Output of a DFT surrogate for materials that may not exist (not calculations)

Calculations on V2FeIr5 (Pbam) with ML-DFT (r2SCAN) yield a rms Fermi velocity of 3.23 ×10⁵ m/s. Calculations on FeSnTi₆ (I4/mmm) with ML-DFT (r2SCAN) yield a rms Fermi velocity of 1.90 ×10⁵ m/s. With ML-r2SCAN+U, we obtain for Ag3NiMn2O9 (C2/c) a rms Fermi velocity of 1.28 ×10⁵ m/s. Calculations on Cu₄Si₂Zr (P4₂/mnm) with ML-DFT (r2SCAN) yield a rms Fermi velocity of 4.85 ×10⁵ m/s. With ML-DFT (r2SCAN), we obtain for Hf₃YZr (Cmcm) a rms Fermi velocity of 3.08 ×10⁵ m/s. With ML-DFT (r2SCAN), we obtain for Ag₂Ba₄Mg₃ (C2/m) a rms Fermi velocity of 3.22 ×10⁵ m/s. With ML-DFT (r2SCAN), we obtain for Co4CO (I41md) a rms Fermi velocity of 1.77 ×10⁵ m/s. Calculations on dimagnesium stannide (P6̄2m) with ML-DFT (r2SCAN) yield a rms Fermi velocity of 7.04 ×10⁵ m/s. Calculations on TmAu5N (P4/mmm) with ML-DFT (r2SCAN) yield a rms Fermi velocity of 7.59 ×10⁵ m/s. With ML-DFT (r2SCAN), we obtain for Y5ScGa4 (P4/mmm) a rms Fermi velocity of 3.69 ×10⁵ m/s. Calculations on Au₂Ba₅Rh (Pbam) with ML-DFT (r2SCAN) yield a rms Fermi velocity of 2.60 ×10⁵ m/s. With ML-DFT (r2SCAN), we obtain for Sr3Pd8W (R3m) a rms Fermi velocity of 2.74 ×10⁵ m/s. Calculations on Ba₂S₅SbSn (Cmc2₁) with ML-r2SCAN+rVV10 yield a rms Fermi velocity of 5.69 ×10⁵ m/s. Calculations on La2Pt4AgSn3 (P-4m2) with ML-DFT (r2SCAN) yield a rms Fermi velocity of 5.30 ×10⁵ m/s. With ML-DFT (r2SCAN), we obtain for Cr₃MnTa₂ (R3̄m) a rms Fermi velocity of 2.79 ×10⁵ m/s. With ML-DFT (r2SCAN), we obtain for Au₉FePd₂ (P4/mmm) a rms Fermi velocity of 5.92 ×10⁵ m/s. Calculations on FeMnNi (Pnma) with ML-DFT (r2SCAN) yield a rms Fermi velocity of 3.91 ×10⁵ m/s. Calculations on Nd₂TeZn (P4/mmm) with ML-DFT (r2SCAN) yield a rms Fermi velocity of 4.10 ×10⁵ m/s. Calculations on Ti6AlAs (Pm-3) with ML-DFT (r2SCAN) yield a rms Fermi velocity of 2.28 ×10⁵ m/s. With ML-DFT (r2SCAN), we obtain for GaPd₄Sn (Fm3̄m) a rms Fermi velocity of 8.2 ×10⁵ m/s. With ML-DFT (r2SCAN), we obtain for FeGa₂Ni₂ (P4/mbm) a rms Fermi velocity of 3.68 ×10⁵ m/s. Calculations on Ag₄MgPd₇ (P1̄) with ML-DFT (r2SCAN) yield a rms Fermi velocity of 5.02 ×10⁵ m/s. With ML-DFT (r2SCAN), we obtain for UPd2B6 (Immm) a rms Fermi velocity of 2.19 ×10⁵ m/s. Calculations on Sc3Mo (Pnma) with ML-DFT (r2SCAN) yield a rms Fermi velocity of 1.85 ×10⁵ m/s.